Pcca BiGaO3(001) on Pnma GdGaO3(100) | ML-r2SCAN+rVV10 with HSE06 band edges (remark: 4f levels left out) | valence offset (film less substrate): 1.26 eV
Be4SnO5 (Cmcm) | ML-r2SCAN+rVV10 | formation energy: -2.58 eV/atom